formula & symmetry & system & functional & formation energy [eV] \\
\hline
La$_3$Sb & #223 & neutral V$_\text{Sb}$, Sb-rich regime & ML-r2SCAN & 4.40 \\
TaWCo4 & P-3m1 & neutral Co vacancy, Co-rich & ML-r2SCAN & 1.93 \\
HfZrFeRu & F-43m & neutral Hf vacancy, Hf-rich & ML-r2SCAN & 3.48 \\
NiMn2N2 & C2/m & neutral N vacancy, N-rich & ML-r2SCAN & 0.73 \\
Sr11Sb4Te5 & Cc & neutral Te vacancy, Te-rich & ML-r²SCAN+rVV10 & 4.59 \\
SnHf2N3 & P-3m1 & neutral N vacancy, N-rich & ML-r2SCAN & 2.56 \\
Rh$_2$In & #62 & neutral V$_\text{Rh}$, Rh-rich regime & ML-r2SCAN & 0.68 \\
Dy3YO6 & R-3 & neutral O vacancy, O-rich & ML-r2SCAN & 7.06 \\
Ni3(BO3)2 & Pnnm & neutral O vacancy, O-rich & ML-r2SCAN & 5.78 \\
TlBa$_2$SbO$_6$ & #148 & neutral V$_\text{O}$, O-rich regime & ML-HSE06 & 2.32 \\
RaGaBi$_2$O$_7$ & #71 & neutral V$_\text{O}$, O-rich regime & ML-r2SCAN & 0.61 \\
LaInO$_3$ & #185 & neutral V$_\text{O}$, O-rich regime & ML-r2SCAN & 4.10 \\